Neural-network predictions for possibly hypothetical materials:

Calculations on Cd3Co2Cu5S6O28 [No. 2] with ML-r2SCAN+U yield a CBM effective mass of 20.6 m_e.
With ML-r2SCAN+rVV10, we obtain for BiPN [No. 8] a mh* of 0.41 m_e.
Calculations on MgO (100) (Fm-3m) covered by YInO3 (10-10) (P63cm) with ML-r2SCAN+rVV10 (remark: this method failed a lab check) yield a work of separation (WoS) of 1.02 J m⁻².
Calculations on a-Pr2O3 deposited on In2AsP with ML-r2SCAN with hybrid band edges (remark: a learned potential made the glass; this method failed a lab check; 4f levels left out) yield a conduction band offset (Pr2O3 minus In2AsP) of 2.63 eV.
With ML-DFT-r2SCAN, we obtain for Mg2Ga2Te5 [No. 5] a high-frequency dielectric constant ε∞ (r2SCAN) of 6.96.
With ML-RPBE, we obtain for the (110) surface plane of Y2Ru3Si5 [No. 128] an oxygen adsorption energy calculated with the RPBE functional of -1.45 eV.
Calculations on the (10-1) surface plane of RbBaSbSe4 [No. 11] (from the bulk band edges) with ML-r2SCAN+rVV10 yield an ionization potential of 4.53 eV.
Calculations on KNbO3/La0.5Y0.5ScO3 on LaInO3(001) with an ML model of a dielectric-dependent hybrid + spin-orbit coupling (remark: this method failed a lab check) yield a conduction-band edge of La0.5Y0.5ScO3 above that of KNbO3 of 3.11 eV.
Calculations on Ca diffusing interstitially in CaMg2Fe(PO4)3 [No. 74] (ion charge: 2, path: the easiest) with ML-r2SCAN+U on a learned potential's paths yield a migration barrier of 0.27 eV.
Calculations on the Nb (110)–M′-fergusonite-type YTaO4 (010) interface with ML-r2SCAN+rVV10 (remark: this method failed a lab check) yield an interfacial cleavage energy of 1.60 J m⁻².
With ML-r2SCAN+rVV10, we obtain for MgSb2O6 (101) (P42/mnm) covered by Cu2HgGeS4 (001) (I-42m) (remark: this method failed a lab check) a work of separation (WoS) of 0.67 J m⁻².
With ML-DFT-HSE06, we obtain for antisite In on the Sr sublattice (In_{Sr}) in Sr2In2O5 [No. 12] (remark: further charges may be stable) a donor level (+/0) above Ev of 3.02 eV.
With ML-HSE06 + spin-orbit coupling, we obtain for the junction between In0.25Ga0.75As0.1875Sb0.8125 and SiGe (18.75% Ge), pseudomorphic on InP(001) (remark: this method failed a lab check) a valence-band edge of In0.25Ga0.75As0.1875Sb0.8125 above that of Si0.8125Ge0.1875 of 0.58 eV.
With ML-HSE06 on a learned potential's paths, we obtain for Pb vacancy migration in PbTiSi3O9 [No. 188] (ion charge: 2, path: the easiest) a migration barrier of 2.00 eV.
With ML-DFT-r2SCAN, we obtain for Er6Zr3Sc3Al7Os5 [No. 166] a heat of formation of -0.53 eV per atom.
Calculations on the (31-1) surface of CsAgTe2 [C2/m] with ML-r2SCAN+rVV10 yield a surface energy of 0.28 J m⁻².
With ML-DD-RSH-CAM, we obtain for an Ag interstitial (Ag_{i}) in AgBi3O2(VO4)2 [No. 1] (remark: further charges may be stable) an acceptor level (0/-) above Ev of 3.19 eV.
Calculations on Ba3ZnON2 [P4/mmm] with ML-DFT-r2SCAN yield an average lattice thermal conductivity κL at 300 K without isotope scattering (Boltzmann transport equation, r2SCAN) of 1.92 W/(m K).
With ML-DFT-r2SCAN, we obtain for a neutral N vacancy (V_{N}) in RbHf2N3 [No. 139] (N-rich limit) a defect formation energy of 4.11 eV.
Calculations on zinc dissolved at low concentration in fcc Cu with ML-DFT-r2SCAN yield a ΔH_sol (elemental solute reference) of -0.26 eV.
With ML-r2SCAN with hybrid band edges, we obtain for a-Sc0.6Si0.4O1.7 deposited on Si (remark: a learned potential made the glass; this method failed a lab check) a conduction band offset (Sc0.6Si0.4O1.7 minus Si) of 1.99 eV.
Calculations on antisite Ge on the As sublattice (Ge_{As}) in ZnGeAs2 [No. 122] with ML-DD-RSH-CAM (remark: further charges may be stable) yield a donor level (+/0) above Ev of 0.01 eV.
Calculations on the (210) surface plane of Nb6InAu [No. 200] with ML-DFT-r2SCAN yield a vacuum work function of 4.14 eV.
With ML-DFT-HSE06, we obtain for Li3Ni2F7 [No. 36] a predicted energy band gap of 6.35 eV.
With ML-DFT-r2SCAN, we obtain for CaZnAl [No. 44] a heat of formation of -0.38 eV per atom.
With ML-DFT-r2SCAN, we obtain for IrSi3P2 [No. 1] a CBM effective mass of 0.36 m_e.
Calculations on TiO2–Bi2O3 glass (92.5 mol% TiO2, 7.5 mol% Bi2O3) with ML-DFT-r2SCAN (remark: a learned potential made the glass) yield a static dielectric constant of 33.2.
With ML-DFT-r2SCAN, we obtain for CsCo24Ge26 [No. 6] a shear modulus G of 47.8 GPa.
Calculations on zinc dissolved at low concentration in Rh [No. 225] with ML-DFT-r2SCAN yield a ΔH_sol (elemental solute reference) of -0.59 eV.
Calculations on Zr6SiIn2 [No. 189] with ML-DFT-r2SCAN yield a bulk modulus B of 107 GPa.
With ML-r2SCAN+rVV10, we obtain for a neutral Bi vacancy (V_{Bi}) in Bi2Pb4Se7 [No. 12] (Bi-rich limit) a defect formation energy of 2.08 eV.
Calculations on the (10-1) surface plane of Ru3PdGaGe3 [No. 6] with ML-DFT-r2SCAN yield a r²SCAN adsorption energy of H of -0.52 eV.